ML estimates.

Crystal & Symmetry & Method & Result \\
\hline
cation-ordered wurtzite WZn3N4 & - & ML-r²SCAN, of the electrons alone, at long wavelengths & birefringence δ 0.082 \\
tetragonal Co4Ta4Ge7 & I4/mmm, No. 139 & ML-r²SCAN & elastic constant C44 94.6 GPa \\
monoclinic PtCo4Nb3Mn2 & Pm, No. 6 & ML-r²SCAN & ε2 at 633 nm 33.3 \\
orthorhombic Rh3Pd3Ga2Mg2Sr2 & Cmm2, No. 35 & ML-r²SCAN & speed of sound (longitudinal) 4.44 km s⁻¹ \\